Machine-learning estimates for known or invented materials.

magnesium nickel vanadium oxide (Mg<sub>13</sub>Ni<sub>4</sub>VO<sub>18</sub>) [P4/nmm, tetragonal], (110) surface / ML-r2SCAN+U+rVV10 / ionization potential: 2.81 eV
cesium hafnium selenide (Cs<sub>4</sub>HfSe<sub>4</sub>) [I-42m, tetragonal], (110) surface / ML-r2SCAN+rVV10 / ionization potential: 3.98 eV
NaSiBO<sub>4</sub> (11-3) [P2<sub>1</sub>/c, monoclinic] / ML-r²SCAN / ionization potential: 6.39 eV
hafnium oxide (HfO<sub>2</sub>) [I4/mmm, tetragonal], (110) surface / ML-r²SCAN / ionization potential: 6.85 eV
NaHTeO4 [Pc], (010) surface / ML-r2SCAN+D4 / ionization potential: 6.70 eV
rubidium hafnium oxide (Rb<sub>2</sub>Hf<sub>6</sub>O<sub>13</sub>) [C2/m, monoclinic], (100) surface / ML-r²SCAN / ionization potential: 4.86 eV
zirconium tin oxide (Zr<sub>2</sub>SnO<sub>6</sub>) [C2/m, monoclinic], (20-1) surface / ML-r2SCAN+U / ionization potential: 7.78 eV
calcium scandium sulfide (CaSc<sub>2</sub>S<sub>4</sub>) [P2/m, monoclinic], (111) surface / ML-r²SCAN / ionization potential: 5.66 eV